LaPdBi2 [P4/nmm]; ML-PBEsol with spin–orbit coupling; phonon-limited resistivity at 300 K: 86 μΩ cm
Ta₂B (ditantalum boride) [I4/mcm]; ML-DFT-PBEsol; phonon-limited resistivity at 300 K: 16.9 μΩ cm
magnesium hafnium niobium nitride MgHfNb₂N₄ [P2/m]; ML-DFT-r2SCAN; phonon-limited resistivity at 300 K: 45.3 μΩ cm
NbCuBi5Se10 [P63mc]; ML-PBEsol with spin–orbit coupling; phonon-limited resistivity at 300 K: 252 μΩ cm
Er6Al8Co13Si4B21 [Amm2]; ML-DFT-r2SCAN; phonon-limited resistivity at 300 K: 47 μΩ cm
YSiS [P4/nmm]; ML-DFT-r2SCAN; phonon-limited resistivity at 300 K: 24.5 μΩ cm
Lu₈Ge₂₁IrPt₃Rh₇ [Cmmm]; ML-DFT-r2SCAN; phonon-limited resistivity at 300 K: 63 μΩ cm
intermetallic Nb₄NiZn [P4/mcc]; ML-DFT-r2SCAN; phonon-limited resistivity at 300 K: 95 μΩ cm
intermetallic NbAu [P4/mmm]; ML-PBEsol with spin–orbit coupling; phonon-limited resistivity at 300 K: 13.5 μΩ cm
ruthenium palladium arsenide RuPdAs₄ [P2₁/c]; ML-DFT-r2SCAN; phonon-limited resistivity at 300 K: 63 μΩ cm
Pd₇Bi₂GaTi₆Hf [P4/mmm]; ML-PBEsol with spin–orbit coupling; phonon-limited resistivity at 300 K: 58 μΩ cm
lanthanum palladium germanide La₂Pd₃Ge [R-3m]; ML-DFT-r2SCAN; phonon-limited resistivity at 300 K: 41.3 μΩ cm
Ti3MoC4 [R-3m]; ML-DFT-PBEsol; phonon-limited resistivity at 300 K: 38.1 μΩ cm
BaRu2Ge2 [Fddd]; ML-DFT-r2SCAN; phonon-limited resistivity at 300 K: 72 μΩ cm
intermetallic MgNi₄Cu [I4/mcm]; ML-DFT-r2SCAN; phonon-limited resistivity at 300 K: 7.7 μΩ cm
intermetallic Au₃Zn₇ [C2/m]; ML-DFT-r2SCAN; phonon-limited resistivity at 300 K: 9.2 μΩ cm
platinum silicide Pt₃Si [C2/m]; ML-DFT-r2SCAN; phonon-limited resistivity at 300 K: 30.0 μΩ cm
Er₃CP₂ [Immm]; ML-DFT-PBEsol; phonon-limited resistivity at 300 K: 36.2 μΩ cm
niobium sulfide Nb₂S [C2/m]; ML-DFT-r2SCAN; phonon-limited resistivity at 300 K: 106 μΩ cm
Li₂Na₂C₅N₃ [Cmm2]; ML-DFT-r2SCAN; phonon-limited resistivity at 300 K: 27.3 μΩ cm
LaPt2B2 [Fddd]; ML-DFT-r2SCAN; phonon-limited resistivity at 300 K: 76 μΩ cm
HgBi₃Sb₆Au [F-43m]; ML-DFT-r2SCAN; phonon-limited resistivity at 300 K: 79 μΩ cm
zirconium tantalum beryllium germanide Zr₉TaBe₃Ge₂₄ [Imm2]; ML-DFT-r2SCAN; phonon-limited resistivity at 300 K: 36.6 μΩ cm
Y₈Ge₅P [I-4]; ML-DFT-r2SCAN; phonon-limited resistivity at 300 K: 172 μΩ cm